# Estimates from a network trained on simulations for real and hypothetical materials (not calculations)

[ML-r²SCAN] GaB (space group R-3m): estimated band gap = 0.00 eV
[ML-r²SCAN] YHfRe₃Os intermetallic (space group P6₃mc, hexagonal): estimated band gap = 0.00 eV
[ML-r²SCAN] CoSi4 (space group I4/mmm): estimated band gap = 0.00 eV
[ML-r2SCAN+U] Rb₂InUBr₆ (rubidium indium uranium bromide) (space group P2₁/c, monoclinic): estimated band gap = 2.45 eV
[ML-r²SCAN] Ti₇NbN₈ (titanium niobium nitride) (space group Fm-3m, cubic): estimated band gap = 0.00 eV
[ML-r²SCAN] Na2PaTaO6 (space group P4mm): estimated band gap = 3.39 eV
[ML-r2SCAN+rVV10] ordered Ge₀.₅Si₀.₅N (space group P3m1, trigonal): estimated band gap = 1.31 eV
[ML-r2SCAN+rVV10] Br₃ClInMgNa (space group Pnma, orthorhombic): estimated band gap = 3.18 eV
[ML-r2SCAN+rVV10] RuCu₂Te₄ (ruthenium copper telluride) (space group P-1, triclinic): estimated band gap = 0.00 eV
[ML-r2SCAN+U] Lu₃BiTi₄O₁₄ (lutetium bismuth titanium oxide) (space group R-3m, rhombohedral): estimated band gap = 3.19 eV
[ML-r²SCAN] Ni4Ga3Al (space group R3): estimated band gap = 0.00 eV
[ML-r²SCAN] La₂Pd₅Ga intermetallic (space group I4mm, tetragonal): estimated band gap = 0.00 eV